Estimates for ideal, clean interfaces

At the estimated r2SCAN+rVV10 level, P4/mmm BaNb4O6(001) on Fm-3m KH(110) (remark: this method failed a lab check: work of separation) shows a work of separation of 1.7 J/m².

At the estimated r2SCAN+rVV10 level, TaO2(101) with a NiTe2(0001) overlayer shows a work of separation of 0.9 J/m².

According to estimated r2SCAN+rVV10, F-43m InP(110) on I-42m Cu2CdGeTe4(001) has a work of separation of 0.6 J/m².

According to estimated r2SCAN+rVV10, Ca3BiN(100) with a TiAl(001) overlayer (remark: this method failed a lab check: work of separation) has a work of separation of 1.9 J/m².